Output of a DFT surrogate for known or invented materials (not first-principles results).

compound; symmetry; system; method; remark; result
Ca₃MoO₆; P2₁/c, No. 14; V_O, in the growth regime where the defect forms most readily; ML-r2SCAN with HSE06 band edges; further charges may be stable; formation energy with Fermi level in mid gap -1.39 eV
amorphous Si46Sc34Al20 oxide; -; -; an ML model of a learned potential; -; density 2.82 g/cm³
AuSb₂S₆; Fm3̄m, No. 225; -; ML-r²SCAN; -; shear modulus 23.0 GPa
(213̄0) Cu₃Pa₇O₁₉ surface; P6₃/m, No. 176; from the bulk band edges; ML-HSE06; -; ionization potential 5.89 eV
SiGe(001) contacted by Nb₆C₅; -; -; ML-r²SCAN; -; interface energy 1.23 J/m²
CsK₃Rb₃LiAg₈Po₈; C2, No. 5; -; ML-HSE06; -; predicted band gap 0.84 eV
Na₃Li₂Cu₃Sc₄O₁₂; P1, No. 1; -; ML-r2SCAN+U; without LO-TO splitting; highest zone-center phonon 649 cm-1
Na4Si18NiW11O; Pm-3m; -; ML-GGA-PBEsol; -; resistivity at 300 K 49 μΩ cm
Sn₅Pb₃Se₄O₆; Pm, No. 6; -; ML-HSE06+D3; -; formation energy -0.99 eV/atom
PrZnSbO; P4/nmm; (101) surface, from the bulk band edges; ML-HSE06; 4f levels left out; ionization potential 3.62 eV
MgGa2Al2; I4/mmm; (103) surface; ML-r²SCAN; -; work function 4.14 eV
SrHf2ZnSn2O10; P1; -; ML-r²SCAN; -; static dielectric constant 17.6